| Compound | Space group | Theory | Universal anisotropy index |
|---|---|---|---|
| NaIn₃As₂S₂ | P4̄m2, no. 115 | ML-r2SCAN+rVV10 | 1.38 |
| La₆CBi₂Si | Fm3̄m, no. 225 | ML-r2SCAN+rVV10 | 0.31 |
| LiMg₃ScFe₃Pt₈ | P1, no. 1 | ML-r2SCAN meta-GGA | 0.56 |
| ZrTi₃ | Pmmn, no. 59 | ML-r2SCAN meta-GGA | 0.087 |
| Sr₁₀(AsO₄)₆S | P3̄, no. 147 | ML-r2SCAN meta-GGA | 0.109 |
| Pd₄MnCo₅ | P4/mmm, no. 123 | ML-r2SCAN meta-GGA | 1.31 |
| Mg₅CrIr₆ | Immm, no. 71 | ML-r2SCAN meta-GGA | 0.32 |
| AuInO₃ | P6₃/mmc, no. 194 | ML-r2SCAN+U | 2.12 |
| SrY₂Sn₉ | Fmmm, no. 69 | ML-r2SCAN meta-GGA | 0.81 |
| NiMnInO4 | P4122 | ML-r2SCAN+U | 0.87 |
| Sr2P2Te6 | P21/c | ML-r2SCAN+rVV10 | 0.75 |
| Pu₃Fe₂B₂C₃ | I4/mmm, no. 139 | ML-r2SCAN meta-GGA | 0.72 |
| La₆Al₂U₃Se | C2/m, no. 12 | ML-r2SCAN+rVV10 | 0.91 |
| Ag3Sn4Al4 | P-1 | ML-r2SCAN meta-GGA | 2.00 |
| InGa₂Sb₄ | Cmmm, no. 65 | ML-r2SCAN meta-GGA | 1.60 |
| CoPd6Ag | P4/mmm | ML-r2SCAN meta-GGA | 1.20 |
| AuCuZnSb | P4mm, no. 99 | ML-r2SCAN meta-GGA | 2.77 |
| Ag(LaF₄)F | P4/n, no. 85 | ML-r2SCAN meta-GGA | 1.66 |
| Zn₃Fe₂Sb₆Se₁₄ | R3̄c, no. 167 | ML-r2SCAN+rVV10 | 0.56 |
| C28H26N2Te2 | P-1 | ML-r2SCAN+rVV10 | 4.4 |
| SrCaCu₂Mg₂ | P3̄m1, no. 164 | ML-r2SCAN meta-GGA | 0.86 |
| Zr₈In | I4/mmm, no. 139 | ML-r2SCAN meta-GGA | 1.12 |
| SrMgTe₂ | P3̄m1, no. 164 | ML-r2SCAN+rVV10 | 0.30 |
| Sc₄RhRu₂Ga | I4/mmm, no. 139 | ML-r2SCAN meta-GGA | 0.163 |